| Crystal | Symmetry | Case | Functional | Remark | Result |
|---|---|---|---|---|---|
| MgMnTi3O8 | Pmn21 | - | ML-r2SCAN+U | - | modulus of rigidity (G) 64 GPa |
| tetragonal NiZn | P4/mmm, #123 | (001) slab | ML-RPBE | - | adsorption energy of CO calculated with the RPBE functional -1.4 eV |
| amorphous Ge9Sb12Se53S26 | - | - | ML-r2SCAN+D3 | a learned potential made the glass | per-atom formation energy -0.1 eV/atom |
| a-Ti-Al-Nb-O (cation ratio Ti:Al:Nb = 80:14:6) | - | - | ML-r2SCAN+rVV10 | a learned potential made the glass | mass density (ρ) 3.9 g cm⁻³ |
| tetragonal PbTiO3(100)/tetragonal CuInS2(110) heterojunction | - | - | ML-r2SCAN+rVV10 with HSE06 band edges | - | valence-band edge of PbTiO3 above that of CuInS2 -1.2 eV |
| tetragonal BaCuSn3 | I4mm, #107 | neutral Cu-site vacancy, Cu-rich | ML-r2SCAN meta-GGA | - | formation energy E_f 0.4 eV |
| Cu3Au(111)–Ta2Si(112) interface | - | - | ML-r2SCAN+rVV10 | this method failed a lab check | work of separation W_sep 3.4 J m⁻² |
| Al4Si2W6C5 | P-3m1 | - | ML-r2SCAN meta-GGA | - | electrical resistivity at 300 K 43 uOhm cm |
| amorphous Y0.6Hf0.4O1.7 on 4H-SiC | - | - | ML-r2SCAN with hybrid band edges | a learned potential made the glass; this method failed a lab check | conduction-band edge of Y0.6Hf0.4O1.7 above that of 4H-SiC 0.4 eV |
| orthorhombic Ba3Pd2S | Pmmn, #59 | Ba_Pd–Pd_Ba double antisite, charge: 0 | ML-r2SCAN meta-GGA | - | ΔE for site exchange of a nearby atom pair 3.6 eV |
| hexagonal Ba3MgTe2S3 | P63/mcm, #193 | - | ML-r2SCAN+rVV10 | - | plasma frequency ω_p 2.9 eV |
| trigonal Hf2Ti4O | P3121, #152 | - | ML-r2SCAN meta-GGA | - | modulus of rigidity (G) 71 GPa |